Properties predicted by machine learning (not simulated directly)

crystal & symmetry & case & theory & remark & result \\
\hline
interface of AlAsSb (93.75% Sb) with GaAsSb (56.25% Sb) on a (001) Al0.5Ga0.5Sb substrate & - & - & ML-HSE06 + spin-orbit coupling & this method failed a lab check & Ev(first layer) - Ev(second layer) -0.42 eV \\
Si(110)/AuCu interface, with Ga segregation & - & - & ML-DFT-r2SCAN & - & areal energy density of the interface 0.64 J/m² \\
tetragonal Zr3Si(100) on a cubic NaCl(100) substrate & - & - & ML-r2SCAN+rVV10 with HSE06 band edges & this method failed a lab check & Schottky barrier height for electrons 1.24 eV \\
amorphous Ga0.53Zr0.24Ta0.23O1.85 & - & - & ML-r2SCAN+rVV10 & a learned potential made the glass & E-modulus 108 GPa \\
BaSn2S4F2 & Aea2 & - & ML-DFT-r2SCAN & - & estimated band gap 1.72 eV \\
Cs2CaGeTe2Se2 & Cc & temperature: 300 & ML-r2SCAN+rVV10 & - & directionally averaged lattice thermal conductivity κl at 300 K for a monoisotopic composition (Peierls–Boltzmann equation, r2SCAN) 0.34 W m-1 K-1 \\
interface of LaSc0.5Lu0.5O3 with BaSnO3 on a (001) YLuO3 substrate & - & - & an ML model of a dielectric-dependent hybrid + spin-orbit coupling & this method failed a lab check & Ec(second layer) - Ec(first layer) -3.84 eV \\
Li9K3FeNb3O16 & R3m & - & ML-DFT-HSE06 & - & estimated band gap 2.81 eV \\
silver bromide & Fm-3m & - & ML-DFT-r2SCAN & - & electron effective mass 0.222 m0 \\
a-Ga0.6Al0.4O1.5/Si interface & - & - & ML-r2SCAN with hybrid band edges & a learned potential made the glass; this method failed a lab check & Ec(insulator) - Ec(semiconductor) 0.01 eV \\
Fe4Co3B2 & I41/amd & - & ML-DFT-r2SCAN & - & E_f -0.14 eV atom⁻¹ \\
Bi2(SO3)3 & P21/c & - & ML-DFT-r2SCAN & - & electronic contribution to the dielectric constant from r2SCAN 3.96 \\
ReRuAlSi2 & I4mm & - & ML-r2SCAN, quasi-harmonic to first order & - & αV/3 at 300 K (r2SCAN) 6.7 ×10⁻⁶ K⁻¹ \\
Rh2InGe & Fm-3m & Ge/In site exchange, charge: 0 & ML-DFT-r2SCAN & - & formation energy of a close antisite pair 0.06 eV \\
TiCu2Al on ZnO(0001) & - & - & ML-DFT-r2SCAN & - & areal energy density of the interface -1.66 J/m² \\
Cr2Os4GeSi (11-20) & R-3m & - & ML-RPBE & - & ΔE_H (RPBE) -0.64 eV \\
ThHg2Ge5PW3 & Cmcm & - & ML-DFT-r2SCAN & - & shear modulus 68 GPa \\
1L-PtTe2/Zr(10-10) interface & - & - & ML-r2SCAN+rVV10 with HSE06 band edges & this method failed a lab check & Schottky barrier height for electrons 1.27 eV \\
Ag3ZrS4 & P-43m & - & ML-DFT-HSE06 & - & estimated band gap 0.00 eV \\
NiAl3SiN5 & P21 & - & ML-DFT-r2SCAN & - & electron effective mass 7.9 m0 \\
Er4GeTe3 & Cmmm & - & ML-r2SCAN+rVV10 & - & free-carrier plasma frequency 3.78 eV \\
hafnium titanate (001) & C2/m & - & ML-RPBE & - & DFT-RPBE HCOO adsorption energy 0.59 eV \\
amorphous LaBaTeOxNy (La:Ba:Te = 63:30:7, O:N = 95:5) & - & - & ML-r2SCAN with HSE06's shift & a learned potential made the glass; this method failed a lab check & estimated Tauc band gap 3.38 eV \\
LiY6Al3S14 (11-21) & P3 & - & ML-r2SCAN+rVV10 & - & surface energy σ 0.91 J/m² \\